Surrogate-model predictions

crystal	functional	remark	interfacial work of separation [J/m²]
Pnnm OsP2 (001) on a P-3m1 Ba5Nb4O15 (0001) substrate	ML-predicted r2SCAN+rVV10	-	1.01
Pm-3m TiRu(111) on Fm-3m TbTe(100)	ML-predicted r2SCAN+rVV10	-	2.27
P-62m SrP(10-10) on P4mm BaTiO3(100)	ML-predicted r2SCAN+rVV10	-	1.61
I-4 Zr3Te (110) on a P4/mmm TiAl (001) substrate	ML-predicted r2SCAN+rVV10	-	4.01
Pm-3m CoAl (110) on a Pm-3m TmIn3 (110) substrate	ML-predicted r2SCAN+rVV10	-	2.41
P6/mmm SrAg5(10-10) on Pm-3m ScAl3(100)	ML-predicted r2SCAN+rVV10	-	2.02
Fm-3m SrF2 (111) on a F-43m BeSe (111)A substrate	ML-predicted r2SCAN+rVV10	-	0.86
Pm-3m Ni3Si (110) on a Pm-3m CuAu3 (111) substrate	ML-predicted r2SCAN+rVV10	-	3.37
R-3 SbI3 (0001) on a P4_2/mnm GeO2 (110) substrate	ML-predicted r2SCAN+rVV10	-	0.25
Immm RbO (011) on a P-4m2 InGaSb2 (100) [zincblende (110)] substrate	ML-predicted r2SCAN+rVV10	-	0.3
Pm-3m MgPd (110) on a P2_1/m HfS3 (001) substrate	ML-predicted r2SCAN+rVV10	this method failed a lab check: work of separation	1.18
Pm-3m CsCl(110) on P4/mmm K2PdCl4(001)	ML-predicted r2SCAN+rVV10	-	0.3
Pm-3m CoAl (110) on a P6_3/mmc Mg (0001) substrate	ML-predicted r2SCAN+rVV10	-	2.32
P-6m2 NbN (10-11) on a Cmcm ScSi (001) substrate	ML-predicted r2SCAN+rVV10	-	2.52
I4/mmm ZrH2(101) on Fm-3m Fe3Al(110)	ML-predicted r2SCAN+rVV10	-	2.86
Pnma SrIn2O4(001) on Fm-3m AgCl(110)	ML-predicted r2SCAN+rVV10	-	1.09
R-3m Y2C (0001) on a P6/mmm FeSn (0001) substrate	ML-predicted r2SCAN+rVV10	-	2.86
P6_3mc CdS (10-10) on a R-3m KYS2 (0001) substrate	ML-predicted r2SCAN+rVV10	-	0.36
Pm-3m NbRh3(100) on I-42d CuAlSe2(101)	ML-predicted r2SCAN+rVV10	this method failed a lab check: work of separation	2.22
Fm-3m NdTe (100) on a F-43m YPtSb (110) substrate	ML-predicted r2SCAN+rVV10	this method failed a lab check: work of separation	1.34
P-3m1 Co2AlSi2 (0001) on a P-42_1c Pd4Se (100) substrate	ML-predicted r2SCAN+rVV10	-	4.12
I4/mcm Zr2Ni(101) on Fm-3m PbSe(110)	ML-predicted r2SCAN+rVV10	this method failed a lab check: work of separation	2.55
Fm-3m K2Se (111) on a Fm-3m Li2S (111) substrate	ML-predicted r2SCAN+rVV10	-	0.31
P6/mmm VB2(10-12) on R-3m LiPb(01-12)	ML-predicted r2SCAN+rVV10	-	2.34
P-6m2 WN(0001) on R-3 MgPdF6(0001)	ML-predicted r2SCAN+rVV10	this method failed a lab check: work of separation	4.66
Pm-3m AuZn (111) on a P6/mmm TaB2 (10-11) substrate	ML-predicted r2SCAN+rVV10	-	2.15
P6_3/mmc NbSe2 (0001) on a P6_3/mmc MoSe2 (0001) substrate	ML-predicted r2SCAN+rVV10	this method failed a lab check: work of separation	0.41
Pm-3m ScPt(110) on P-3m1 Ba3MgNb2O9(11-20)	ML-predicted r2SCAN+rVV10	this method failed a lab check: work of separation	1.76
Fm-3m Co2MnGa (100) on a Pnnm CrB4 (100) substrate	ML-predicted r2SCAN+rVV10	-	5.64
Fd-3m LiGa (100) on a P6_3/mmc Ru (10-10) substrate	ML-predicted r2SCAN+rVV10	-	3.36
R-3 CaSnO3(0001) on P-3m1 CaMg2Bi2(0001)	ML-predicted r2SCAN+rVV10	-	1.11
C2/c Cu6Sn5(001) on Fd-3m LaRh2(100)	ML-predicted r2SCAN+rVV10	-	2.98